Surrogate-model predictions

Within surrogate r2SCAN+rVV10, TbN (100) covered by NiSi (011) (remark: this method failed a lab check: work of separation) is found to have a work of separation of 2.25 J/m².
Within surrogate r2SCAN+rVV10, Bi (0001) on top of RuO2 (101) (rutile type) (remark: this method has passed no lab check, and failed one on pairs that react) is found to have a work of separation of 0.78 J/m².